MoSe₂ monolayer in contact with 1T-TaSe₂ by ML-r2SCAN+rVV10 with HSE06 band edges (remark: this method failed a lab check) -> n-type barrier height 1.13 eV